- LaTe(100) [Fm-3m] deposited on Cu2CdSnS4(001) [I-42m]: ML-r2SCAN+rVV10 with HSE06 band edges (remark: this method failed a lab check) n-SBH 0.24 eV
- amorphous Co0.43Ga0.27Nb0.17Cr0.13: ML-r2SCAN meta-GGA (remark: a learned potential made the glass) mass density (ρ) 8.25 g/cm3
- Ca2ZnGe [P2_1/m]: ML-r2SCAN meta-GGA predicted electronic band gap 0.00 eV
- Co3Pd2Rh4Se13 [P-6m2]: ML-HSE06 hybrid DFT predicted electronic band gap 0.00 eV
- NaAl2SiAs (01-14) [P-3m1]: ML-r2SCAN+rVV10 surface formation energy 0.70 J/m²
- Ti2NbZn3 [P4/mmm]: ML-r2SCAN meta-GGA (remark: without LO-TO splitting) maximum zone-center phonon frequency (no LO-TO splitting) 283 cm⁻¹
- interface of Si with Al0.3125Ga0.6875As0.625P0.375 on a (001) InP substrate: ML-HSE06 with spin–orbit coupling (remark: this method failed a lab check) barrier height for holes going from the first layer to the second layer 0.13 eV
- amorphous Ta0.7Hf0.17Al0.13O2.29: ML-r2SCAN meta-GGA (remark: a learned potential made the glass) dielectric constant κ (static) 16.5
- Ccce AuSn4(010) on Pm-3m KMgF3(100): ML-r2SCAN+rVV10 (remark: this method failed a lab check) work of separation W_sep 0.31 J/m²
- amorphous Sr0.7Hf0.3O1.3 on Si: ML-r2SCAN with hybrid band edges (remark: a learned potential made the glass; this method failed a lab check) CBO (insulator relative to the semiconductor) 1.24 eV
- Sc on c-BN(001): ML-r2SCAN with HSE06 band edges (remark: this method failed a lab check) n-SBH 3.22 eV
- CuSe2(010) [Pnnm] deposited on LaOF(001) [P4/nmm]: ML-r2SCAN+rVV10 with HSE06 band edges (remark: this method failed a lab check) n-SBH 4.44 eV
- amorphous Ta0.39Y0.39La0.16Ge0.06O1.92: ML-r2SCAN meta-GGA (remark: a learned potential made the glass) predicted energy gap including band tails 4.00 eV
- Al4C3(0001) [R-3m] on top of YF3(010) [Pnma]: ML-r2SCAN+rVV10 with HSE06 band edges barrier height for holes going from the film to the substrate 6.54 eV
- interface of BaTiO3 with Sr0.5Ca0.5SnO3 on a (001) BiSc0.5In0.5O3 substrate: an ML model of a dielectric-dependent hybrid with spin–orbit coupling (remark: this method failed a lab check) barrier height for holes going from the first layer to the second layer 1.02 eV
- EuTaV2Ni5P9 (111) [P4mm]: ML-RPBE DFT (RPBE) adsorption energy for S* -1.17 eV